Properties predicted by machine learning for real and hypothetical materials.

According to ML-HSE, ordered Ba1.5Ca1.5MgW2O9 [C2, monoclinic] has a predicted band gap of 1.2 eV.

According to ML-r²SCAN, Na3Sc8Zr3S16 [P63/mmc] has a bulk modulus of 66 GPa.